Estimates, from a fitted model

Columns: ML-estimated elastic constant c13 [GPa]; ML-estimated Debye characteristic temperature [K]; ML-estimated melting temperature [kelvin]
Y2ZnO4 79 460 2195
Mn2.8Zr0.2Sn 38.4 310 1386
Rb2Ho 3.48 82 561
Sr4Sb2O 24.5 240 1687
LaTi2 35.4 210 1364
V3HSe2O12 24.9 350 791
P42/mnm Mn0.43Ni0.57O2 101 560 1401
Ti0.75La0.25 46.5 270 1455
Sc2Ca2Si4O13 88 660 1893
P2Mo5Si 177 460 2200
NaNbTc3O9 105 490 1613
P-3m1 Sr(HO)2 10.0 340 1007
Sr2.4La0.6Li2 10.0 170 751
Ti0.98Ni0.02 74 390 1744
TbRhTeO6 113 430 1802